Surrogate-model predictions

ML-r2SCAN+rVV10 predicts that Pmn21 WTe2(001) on F-43m LiAlSi(110) (remark: this method failed a lab check: work of separation) has a work of interfacial separation of 0.33 J/m^2. ML-r2SCAN+rVV10 predicts that cubic AlAs(110) covered by cubic Pr2O3(110) has a work of interfacial separation of 1.84 J/m^2.